Estimated by a model fitted to DFT

| formula | functional | remark | interfacial work of separation [J/m^2] |
|---|---|---|---|
| film of Pm-3m ScAl3(110) on P6/mmm NbAu2(10-10) | ML-estimated r²SCAN+rVV10 | - | 3.51 |
| film of P6222 CrSi2(10-10) on Pnma BaCu2Se2(001) | ML-estimated r²SCAN+rVV10 | - | 2.68 |
| P-4m2 AlInP2(112) [zincblende (110)] on I-42d CaGeN2(001) | ML-estimated r²SCAN+rVV10 | - | 1.61 |
| film of Pm-3n Mo3Ga(110) on R-3m CsICl2(01-12) | ML-estimated r²SCAN+rVV10 | this method failed a lab check: work of separation | 2.42 |
| Sr(001) on top of LaInO3(001) | ML-estimated r²SCAN+rVV10 | this method failed a lab check: a work of adhesion's change between two substrates | 1.82 |
| TiN(001) on top of TiAl-terminated Ti3AlN(111) | ML-estimated r²SCAN+rVV10 | this method has passed no lab check, and failed one on pairs that react | 2.71 |
| film of Ibam V6Si5(011) on P-421c Pd4Se(110) | ML-estimated r²SCAN+rVV10 | - | 4.04 |
| film of P42/mnm ZnF2(100) on F-43m BP(110) | ML-estimated r²SCAN+rVV10 | - | 2.64 |
| film of Pm-3m ScRh3(100) on Pm-3m ErMg(100) | ML-estimated r²SCAN+rVV10 | - | 4.58 |
| film of I4/mmm NbGa3(001) on P-4m2 Ga2AsP(112) [zincblende (110)] | ML-estimated r²SCAN+rVV10 | this method failed a lab check: work of separation | 1.68 |
| film of P6/mmm YGa2(0001) on Pnna GeAsSe(001) | ML-estimated r²SCAN+rVV10 | this method failed a lab check: work of separation | 2.42 |
| film of Pm-3m NbRh3(100) on P63/mmc ZrNi3(0001) | ML-estimated r²SCAN+rVV10 | - | 4.59 |
| I4/mcm Ir3Si(001) on Fm-3m LaMg3(100) | ML-estimated r²SCAN+rVV10 | - | 3.85 |
| film of Pm-3m VIr3(110) on Pm-3m NbRh3(110) | ML-estimated r²SCAN+rVV10 | - | 7.1 |
| film of R-3m LiPb(11-20) on Pnma Sr3SiO(010) | ML-estimated r²SCAN+rVV10 | this method failed a lab check: work of separation | 0.82 |
| Ni(111) on NiSi(111) (MnP structure) | ML-estimated r²SCAN+rVV10 | this method has passed no lab check, and failed one on pairs that react | 4.09 |
| film of Pm-3m TiRe(110) on I4/mmm PbF4(001) | ML-estimated r²SCAN+rVV10 | this method failed a lab check: work of separation | 5.89 |
| film of P63/mmc Nb2GaC(0001) on P63mc PbI2(0001) [4H polytype] | ML-estimated r²SCAN+rVV10 | this method failed a lab check: work of separation | 1.14 |
| film of P63/mmc Sm(0001) on Pm-3m BaMoO3(111) | ML-estimated r²SCAN+rVV10 | - | 3.11 |
| film of Fm-3m ErAs(100) on F-43m ZnSe(110) | ML-estimated r²SCAN+rVV10 | this method failed a lab check: work of separation | 0.6 |
| I4/mmm ZrH2(112) on Fm-3m CaF2(111) | ML-estimated r²SCAN+rVV10 | this method failed a lab check: work of separation | 1.15 |
| film of Fd-3m TiW(111) [bcc (111)] on Pmn21 Cu2HgSiSe4(010) | ML-estimated r²SCAN+rVV10 | this method failed a lab check: work of separation | 2.84 |
| film of P4/mmm FeNi(001) on P4/mbm YB4(001) | ML-estimated r²SCAN+rVV10 | - | 4.46 |
| W(110) on top of Zr-terminated ZrB2(0001) | ML-estimated r²SCAN+rVV10 | this method has passed no lab check, and failed one on pairs that react | 4.96 |
| film of P63mc GaN(10-10) on I4/mcm TlInSe2(100) | ML-estimated r²SCAN+rVV10 | - | 0.55 |
| film of I-4 ZnAl2Se4(100) on I-4 ZnGa2Se4(001) | ML-estimated r²SCAN+rVV10 | - | 0.74 |
| film of P6/mmm ZrB2(10-11) on F-43m YNiSb(110) | ML-estimated r²SCAN+rVV10 | this method failed a lab check: work of separation | 2.52 |
| film of P42/mnm TaO2(100) on Pnma SrCO3(100) | ML-estimated r²SCAN+rVV10 | this method failed a lab check: work of separation | 1.37 |
| Ce(111) on top of OsO2(101) | ML-estimated r²SCAN+rVV10 | this method has passed no lab check, and failed one on pairs that react | 4.9 |
| film of Cc Ga2Se3(010) on Cmcm La3TaO7(001) | ML-estimated r²SCAN+rVV10 | - | 1.21 |
| film of Pm-3n V3Si(110) on F-43m BAs(110) | ML-estimated r²SCAN+rVV10 | this method failed a lab check: work of separation | 4.25 |
| film of Fd-3m Bi2Ir2O7(100) on C2/c Cu6Sn5(001) | ML-estimated r²SCAN+rVV10 | - | 1.55 |